| crystal | space group | case | theory | γ_surf [J m-2] |
|---|---|---|---|---|
| YS₂ | No. 12 | (115̄) surface plane | ML-r²SCAN+D4 | 0.60 |